# Approximate values from a learned model for materials that may not exist

Formula  Space group  System  Functional  Remark  Result
La16WSi15O48  P-1  -  ML-r²SCAN+U  -  shear modulus 67 GPa
MgO2H2(0001)/TaNbP(001) (P4/nmm) interface, lattice match 2  -  -  ML-r²SCAN+rVV10  this method failed a lab check  interface separation energy 0.34 J m⁻²
amorphous Zr0.9Ga0.1O1.95/GaN  -  -  ML-r²SCAN with hybrid band edges  a learned potential made the glass; this method failed a lab check  conduction band offset (Zr0.9Ga0.1O1.95 minus GaN) 1.36 eV
Sr2La2O5  Pnma  (100) surface, from the bulk band edges  ML-HSE06  -  ionization potential (IP) 4.41 eV
glassy Si0.92Zr0.08O1.24N0.507  -  -  ML-r²SCAN with HSE06's shift  a learned potential made the glass; this method failed a lab check  estimated Tauc gap 4.36 eV
GaInCuO4  Cmcm, No. 63  V(O) (q = 0) center, O-rich  ML-r2SCAN  -  energy of formation 3.30 eV
Al2CeN3  Cmc21, No. 36  -  ML-HSE06  -  estimated bandgap energy 2.06 eV
Ti3Os5Ge2  P4/mbm  -  ML-r2SCAN  -  bare plasma frequency ω_pl 1.59 eV
YSc2In3P6Pd3  P63mc, No. 186  -  ML-r2SCAN  -  bulk modulus B 95 GPa
BeO(0001)A/MgTiO3(01-12) stack  -  -  ML-r²SCAN+rVV10 with HSE06 band edges  -  VBM of BeO relative to MgTiO3 -0.36 eV
CaZn2As2  Pnma  Rh on Zn's site  ML-DD-RSH-CAM  further charges may be stable  (+/0) donor level above the valence band 0.10 eV
AuPd6Ni(102) slab  P4/mmm, No. 123  -  ML-r2SCAN  -  surface energy per unit area 1.57 J m⁻²
P-31m SrSb2O6(11-20) on P4/nmm SrTiN2(001)  -  -  ML-r²SCAN+rVV10 with HSE06 band edges  -  VBM of SrSb2O6 relative to SrTiN2 -3.16 eV
Mn2Br  C2/m, No. 12  -  ML-r2SCAN  -  ΔE_f -0.45 eV per atom
TaErCs2GeS7  P212121, No. 19  temperature: 300 K  ML-r²SCAN+rVV10  -  isotopically pure lattice thermal conductivity 0.56 W/(m·K)
Ga12CuY4  Im-3m, No. 229  V(Ga) (q = 0) center, Ga-rich  ML-r2SCAN  -  energy of formation 0.64 eV
amorphous SiO2/HfO2 with an oxide layer of 75% Gd and 25% Tc  -  -  ML-r2SCAN  a learned potential made the glass; this method failed a lab check; the HfO2 is largely crystalline  threshold voltage shift -0.374 V
Zn3SrBa2O3(114) slab  I4/mmm, No. 139  -  ML-r2SCAN  -  surface energy per unit area 0.52 J m⁻²
NpNa2CaBr8  P2/m, No. 10  -  ML-r²SCAN+rVV10  -  hole effective mass 6.7 m_e
Fddd Ag2SO4(011) on C2/c LuNbO4(010)  -  -  ML-r²SCAN+rVV10 with HSE06 band edges  -  VBM of Ag2SO4 relative to LuNbO4 1.33 eV
ZrMgN2(110) slab  Fd-3m, No. 227  from the bulk band edges  ML-HSE06  -  ionization potential (IP) 4.56 eV
ZrBiAgTe4  Imma, No. 74  temperature: 300 K  ML-r2SCAN  -  isotopically pure lattice thermal conductivity 1.07 W/(m·K)
β-Ga0.5Al1.5O3/β-Al1.25In0.5Ga0.25O3, coherently strained to (−201)-oriented β-Ga2O3  -  -  an ML model of a dielectric-dependent hybrid + SOC  this method failed a lab check  VBM of β-Al1.5Ga0.5O3 relative to β-Al1.25In0.5Ga0.25O3 -0.47 eV
glassy Si0.67Al0.2La0.13O1.055N0.52  -  -  ML-r2SCAN  a learned potential made the glass  formation energy per atom -2.39 eV per atom
PtCo3  P63/mmc, No. 194  -  ML-r2SCAN  -  bulk modulus B 229 GPa
HfSc2N2  C2/m  neutral N vacancy, N-rich  ML-r2SCAN  -  energy of formation 4.71 eV
GaAs (gallium monoarsenide)  P63mc, No. 186  O(As) center  ML-HSE06  further charges may be stable  (0/−) acceptor level above the valence band 0.89 eV
AlP/In0.0625Al0.9375As0.1875P0.8125, coherently strained to (001)-oriented GaAs  -  -  ML-HSE06 + SOC  this method failed a lab check  CBM of In0.0625Al0.9375As0.1875P0.8125 relative to AlP 0.12 eV
glassy (Bi2O3)0.6(GeO2)0.4  -  -  ML-r²SCAN with HSE06's shift  a learned potential made the glass; this method failed a lab check  estimated Tauc gap 3.42 eV
amorphous Ta44Si34Ir22 oxide  -  -  ML-r²SCAN with HSE06's shift  a learned potential made the glass; this method failed a lab check  estimated Tauc gap 4.42 eV
ZnF2·4H2O  Pca21  -  ML-r2SCAN  -  hole effective mass 6.1 m_e
ML PtTe2 supported on CuZn(110)  -  -  ML-r²SCAN+rVV10 with HSE06 band edges  this method failed a lab check  electron injection barrier 0.75 eV